Estimates for ideal, clean interfaces

surrogate r2SCAN+rVV10 run on Fm-3m Cs2PtCl6(110) on P63/mmc BaAgSb(10-10) finished: work of separation = 0.95 J/m²
surrogate r2SCAN+rVV10 run on P-6m2 TaN(10-10)/P42/mnm MoO2(100) finished: work of separation = 0.94 J/m²
surrogate r2SCAN+rVV10 run on P42/nmc HfO2(101)/F-43m BP(111)B finished: work of separation = 1.66 J/m²
surrogate r2SCAN+rVV10 run on P21/m MoTe2(001) on P63mc GaN(10-10) (remark: this method failed a lab check: work of separation) finished: work of separation = 0.45 J/m²
surrogate r2SCAN+rVV10 run on Co(0001) in contact with Mg-terminated MgB2(0001) (remark: this method has passed no lab check, and failed one on pairs that react) finished: work of separation = 3.17 J/m²
surrogate r2SCAN+rVV10 run on P4/mmm TaRu(101)/R3c ZnSnO3(11-20) (remark: this method failed a lab check: work of separation) finished: work of separation = 3.75 J/m²
surrogate r2SCAN+rVV10 run on Fd-3m LuRh2(111)/P-421m BaTe3(101) (remark: this method failed a lab check: work of separation) finished: work of separation = 2.38 J/m²
surrogate r2SCAN+rVV10 run on Im-3m Na(110)/I-42d ZnCN2(110) (remark: this method failed a lab check: work of separation) finished: work of separation = 0.82 J/m²
surrogate r2SCAN+rVV10 run on P6422 TaSi2(0001)/I4/m Ti5Se4(110) finished: work of separation = 1.81 J/m²
surrogate r2SCAN+rVV10 run on I4/mmm In(001) on Im-3m Mo(111) finished: work of separation = 2.89 J/m²
surrogate r2SCAN+rVV10 run on Fm-3m ScSe(100)/P63/mcm Zr5Al3C(10-10) finished: work of separation = 1.47 J/m²
surrogate r2SCAN+rVV10 run on Pm-3m VRh3(110) on P6/mmm YGa2(11-20) finished: work of separation = 3.61 J/m²
surrogate r2SCAN+rVV10 run on Pnma ZrGe(010)/Fm-3m Co(100) finished: work of separation = 3.67 J/m²
surrogate r2SCAN+rVV10 run on Au(111) on Sc-ended ScB2(11−21) (aluminium diboride structure) (remark: this method has passed no lab check, and failed one on pairs that react) finished: work of separation = 2.71 J/m²
surrogate r2SCAN+rVV10 run on Fm-3m HoS(100)/F-43m ZnSe(110) (remark: this method failed a lab check: work of separation) finished: work of separation = 0.96 J/m²
surrogate r2SCAN+rVV10 run on P-421c Pd4Se(100) on P-31m BaSb2O6(10-12) (remark: this method failed a lab check: work of separation) finished: work of separation = 1.63 J/m²
surrogate r2SCAN+rVV10 run on F-43m TiNiSn(100) on R-3m CuCrO2(1-102) finished: work of separation = 1.47 J/m²
surrogate r2SCAN+rVV10 run on Fd-3m C(110)/R-3c AlF3(11-20) finished: work of separation = 0.32 J/m²
surrogate r2SCAN+rVV10 run on Fd-3m LiZn(110) on Im-3m Na(100) finished: work of separation = 0.84 J/m²
surrogate r2SCAN+rVV10 run on F-43m NiMnSb(111)/Pm-3n Mo3Ga(100) finished: work of separation = 3.82 J/m²
surrogate r2SCAN+rVV10 run on Pnma PtSi(011)/Fm-3m Co(111) finished: work of separation = 3.35 J/m²
surrogate r2SCAN+rVV10 run on P42/mnm NiF2(110) on Pn-3m SiC2N4(110) finished: work of separation = 0.57 J/m²
surrogate r2SCAN+rVV10 run on P63/mmc AuSn(0001)/P-3m1 PtSe2(0001) finished: work of separation = 0.77 J/m²
surrogate r2SCAN+rVV10 run on P3121 GeO2(01-11)/Pna21 BeSiN2(010) finished: work of separation = 1.56 J/m²